Formula  Symmetry  System  Method  E_form [eV]
rhombohedral La6N11Ni6Th14  R3, no. 146  V_N⁰, N-rich limit  ML-r²SCAN  3.65
monoclinic Cd2Cl12Zn5  P2_1/m, no. 11  V_Cd⁰, Cd-rich limit  ML-r2SCAN+rVV10  0.34
tetragonal Rh3Sb2  I4_1md, no. 109  V_Rh⁰, Rh-rich limit  ML-r²SCAN  0.52
rhombohedral Hf4ScTi5  R-3m, no. 166  V_Ti⁰, Ti-rich limit  ML-r²SCAN  1.73